Rough figures, taken from calculations and perturbed at random

At the approximate HSE06 level, Li on Ga's site next to interstitial Be in wurtzite GaN (remark: Li_Ga–Be_i can rearrange into a lower defect) shows a binding energy of the pair in charge state +1 of 2.97 eV. At the approximate HSE06 level, Sn substituting for Hf and substitutional Ta on the Hf site on neighbouring sites in monoclinic HfO2 (space group P21/c) shows a binding energy (attraction positive) for Sn_Hf(-2) + Ta_Hf(+1) → Sn_Hf–Ta_Hf(-1) of 0.3 eV. At the approximate HSE06 level, Y at a site normally held by Zr and the La_Zr substitutional defect on neighbouring sites in monoclinic ZrO2 (space group P21/c) (remark: the host may rearrange around La_Zr–Y_Zr(+1)) shows a depth of the +1/0 level below the CBM of 4.9 eV. According to approximate HSE06, Ta on Hf's site next to Y on Zr's site in HfZrO4 (space group Pc) (an ordered alloy) (remark: some electrons of Ta_Hf–Y_Zr(-3) may be the host's own; some electrons of Ta_Hf–Y_Zr(-4) may be the host's own) has a location of ε(-3/-4) above the valence band edge of 4.82 eV. At the approximate HSE06 level, N on O's site next to Zr on Al's site in alpha-Al2O3 (space group R-3c) shows a transition level above valence band (+2/+1) of 0.28 eV. According to approximate HSE06, one B atom in place of a host Si atom next to the C_i defect in diamond cubic Si has a charge-conserving binding energy for B_Si(-1) + C_i(+1) + h⁺ → B_Si–C_i(+1) of 1.73 eV. At the approximate HSE06 level, Ag at a Cd site in zinc-blende CdTe shows a position of the 0/-1 level above the VBM of -0.08 eV. At the approximate HSE06 level, scandium in place of one silicon atom next to a Si_C substitution in 4H-SiC (space group P63mc) shows a binding energy for all-neutral constituents of 0.32 eV. At the approximate HSE06 level, Co migration by the interstitial mechanism in Sc2O3 (space group Ia-3) (bixbyite, charge +1, unpaired electrons: 2) shows a rate-limiting migration barrier (in all three dimensions) of 1.32 eV. According to approximate HSE06, C on As's site next to a vacancy of Ga in zinc-blende GaAs (space group F-43m) (remark: C_As–v_Ga can rearrange into a lower defect; v_Ga can rearrange into a lower defect) has a binding energy (positive if they attract) (C_As(-1) + v_Ga(-1) → C_As–v_Ga(-2)) of -0.77 eV. At the approximate HSE06 level, Ge on Y's site next to interstitial H in bixbyite Y2O3 shows a reaction energy gain for Ge_Y(+1) + H_i(-1) → Ge_Y–H_i(0) of 0.53 eV. According to approximate HSE06, a V_Zn vacancy in crystalline InGaZnO4, with Ga and Zn ordered in rows (remark: the host may rearrange around v_Zn(+1); a lower state of v_Zn(+1) may be missing) has a transition level above valence band (+1/-2) of 1.39 eV. According to approximate HSE06, a complex of the Ca_Ga substitutional defect and the Al_Ga substitutional defect at nearest-neighbour separation in β-Ga2O3 has a binding energy of the pair in charge state -1 of 0.13 eV. At the approximate HSE06 level, titanium at a hafnium site next to a vacant hafnium site in hafnon, HfSiO4 (remark: Ti_Hf–v_Hf(-5) may not be converged; v_Hf(-4) may not be converged) shows an energy lowering upon pairing, Ti_Hf(-1) + v_Hf(-4) → Ti_Hf–v_Hf(-5) of -1.35 eV. At the approximate HSE06 level, a nearest-neighbor pair of N on the B site and an Al atom occupying a B site in bulk hexagonal BN (remark: some electrons of Al_B–N_B(-2) may be the host's own; the host may rearrange around Al_B–N_B(-2)) shows a E(0/-2) − E_VBM of 4.74 eV. According to approximate HSE06, the interstitial Ar atom in charge state 0 in AlN (space group P63mc) (wurtzite) (remark: r2SCAN's barrier changed by +0.46 eV from the smaller supercell to the larger, so it may not be converged in the cell's size) has an energy barrier for diffusion (excluding formation) (within the (0 0 1) plane) of 1.86 eV. At the approximate HSE06 level, the nearest-neighbour configuration of N at a site normally held by O and one B atom in place of a host Si atom in sinoite (Si2N2O) shows a position of the -1/-2 level above the VBM of 4.08 eV.